Values estimated by a neural network for known or invented materials (not first-principles results)

S3Ir2P4 [C2/c] | ML-r2SCAN+rVV10 shifted to the HSE06 gap | direct absorption at 589 nm: 2 per μm
Li2BaCeF8 [I-4] | ML-r2SCAN shifted to the HSE06 gap | direct absorption at 589 nm: 0 per μm
ordered Rb0.5K0.5LaS2 [P-6m2] | ML-r2SCAN shifted to the HSE06 gap+SOC | direct absorption at 589 nm: 0 per μm
Sr3CaNb2O9 [P2_1/c] | ML-r2SCAN shifted to the HSE06 gap | direct absorption at 589 nm: 0 per μm
Sr3P2 [Ia-3] | ML-r2SCAN+rVV10 shifted to the HSE06 gap | direct absorption at 589 nm: 0 per μm
Rb8OI3Cl3 [R-3m] | ML-r2SCAN+rVV10 shifted to the HSE06 gap | direct absorption at 589 nm: 0 per μm
C14H16N2O2 [P-1] | ML-r2SCAN+rVV10 shifted to the HSE06 gap | direct absorption at 589 nm: 0 per μm
Y5ThInS11 [Pc] | ML-r2SCAN shifted to the HSE06 gap | direct absorption at 589 nm: 0 per μm
Na4CoFeO6 [C2] | ML-r2SCAN+U shifted to the HSE06 gap | direct absorption at 589 nm: 0 per μm
Li12YTaO13 [C2/c] | ML-r2SCAN shifted to the HSE06 gap | direct absorption at 589 nm: 0 per μm
RaZnPH [P3m1] | ML-r2SCAN shifted to the HSE06 gap | direct absorption at 589 nm: 0 per μm
C34H28N6O2 [P-1] | ML-r2SCAN+rVV10 shifted to the HSE06 gap | direct absorption at 589 nm: 0 per μm
BaAg2SiO4 [I222] | ML-r2SCAN shifted to the HSE06 gap | direct absorption at 589 nm: 0 per μm
KCa12Si4O18(SeO4)2F [R-3m] | ML-r2SCAN shifted to the HSE06 gap | direct absorption at 589 nm: 0 per μm
LaGe2IO6 [C2/c] | ML-r2SCAN shifted to the HSE06 gap | direct absorption at 589 nm: 0 per μm
Rb2Zr(PO4)2 [P-3] | ML-r2SCAN shifted to the HSE06 gap | direct absorption at 589 nm: 0 per μm
CuTaO3F [P-1] | ML-r2SCAN shifted to the HSE06 gap | direct absorption at 589 nm: 0 per μm
Na2GeSe3 [Cmc2_1] | ML-r2SCAN+rVV10 shifted to the HSE06 gap | direct absorption at 589 nm: 0 per μm
Ba10CeScS12 [P2/m] | ML-r2SCAN+rVV10 shifted to the HSE06 gap | direct absorption at 589 nm: 0 per μm
Pb3MoO8 [P2] | ML-r2SCAN+U shifted to the HSE06 gap | direct absorption at 589 nm: 1 per μm
C12H14LiN7O3 [C2/c] | ML-r2SCAN+rVV10 shifted to the HSE06 gap | direct absorption at 589 nm: 0 per μm
BaSrRuH6 [F-43m] | ML-r2SCAN shifted to the HSE06 gap | direct absorption at 589 nm: 0 per μm
Zr2N2S [P-3m1] | ML-r2SCAN shifted to the HSE06 gap | direct absorption at 589 nm: 0 per μm
K2CeMgS4 [Cm] | ML-r2SCAN+rVV10 shifted to the HSE06 gap | direct absorption at 589 nm: 0 per μm
ordered Ba0.5Ca0.5SO3 [C2/c] | ML-r2SCAN shifted to the HSE06 gap | direct absorption at 589 nm: 0 per μm
BiP5O14 [Pnma] | ML-r2SCAN shifted to the HSE06 gap | direct absorption at 589 nm: 0 per μm
F20H24N2 [P-1] | ML-r2SCAN+rVV10 shifted to the HSE06 gap | direct absorption at 589 nm: 0 per μm
NaTlZrF6 [P-31c] | ML-r2SCAN shifted to the HSE06 gap | direct absorption at 589 nm: 0 per μm
MgZn2S3 [I-4m2] | ML-r2SCAN+rVV10 shifted to the HSE06 gap | direct absorption at 589 nm: 0 per μm
Ba4LaAl2CrS10 [Cmc21] | ML-r2SCAN+rVV10 shifted to the HSE06 gap | direct absorption at 589 nm: 0 per μm
Sr4PdO6 [R-3c] | ML-r2SCAN shifted to the HSE06 gap | direct absorption at 589 nm: 0 per μm
LiLa3SiS7 [P6_3] | ML-r2SCAN shifted to the HSE06 gap | direct absorption at 589 nm: 0 per μm